README: all listed values are machine-learned estimates of what the stated method would give and should not be cited as calculations or measurements. Some random noise has been added.

With ML-predicted HSE06, the E_bind (> 0 is attractive) for neutral defects for Ti at an interstitial site adjacent to Al at an interstitial site in hexagonal lanthanum oxide is 0.14 eV.
The ML-predicted HSE06 prediction for the neutral-pair binding energy of a pair of adjacent defects in WS$_2$ monolayer comprising substitutional copper on the W site and an added silver atom on top of the layer is 2.1 eV.
Note on a Sr–H defect pair ($\mathrm{Sr_{W}}$–$\mathrm{H_{Se}}$) in 2H-WSe$_{2}$: binding energy (positive if they attract) (between neutral defects) with ML-predicted HSE06 is about 1.73 eV.
The ML-predicted HSE06 functional places the neutral binding energy (referenced to the two isolated neutral defects, positive if pairing is favoured) for the cobalt adatom in the first coordination shell of one oxygen atom in place of a host Mo atom in MoTe$_2$ monolayer at about 1.7 eV.
Based on ML-predicted HSE06, the binding energy (energy released on pairing) for neutral defects for a defect pair of fluorine-site bismuth and calcium-site vanadium in CaF2 (Fm-3m, cubic) is estimated at about 5.63 eV.
Using ML-predicted HSE06, we find that the E_bind (positive means attraction) for neutral defects for S on O's site next to interstitial Au in wurtzite ZnO (P63mc) is -0.1 eV.
ML-predicted HSE06 puts the binding energy (positive if they attract) (between neutral defects) for interstitial N next to interstitial Pd in hexagonal La2O3 (P-3m1) at 4.2 eV.
With the ML-predicted HSE06 functional, the binding energy for zirconium on the Te sublattice and phosphorus substituting for Mo side by side in MoTe$_2$ monolayer (remark: all defects neutral) works out to 3.14 eV.
At the ML-predicted HSE06 level, the pair binding energy (> 0 is attractive) for neutral defects for the complex formed by a Pd interstitial and a Sn monovacancy in α-OSn (P4/nmm, no. 129) is 0.5 eV.
Here the complex binding energy (energy cost of separating the pair) for neutral defects for Br on O's site next to Ca on La's site in hexagonal La2O3 (P-3m1) is given by ML-predicted HSE06 as 4.84 eV.
Density functional theory with ML-predicted HSE06 puts the Eb (neutral pair from neutral constituents, positive means attraction) for Ca on Zr's site next to interstitial Al in monoclinic ZrO2 (P21/c) at about 6.6 eV.
We consider a defect pair of H on the S site and Pd on the Mo site in molybdenite (moly disulfide) (P63/mmc), for which the ML-predicted HSE06 complex binding energy (neutral defects, > 0 is attractive) is 1.5 eV.
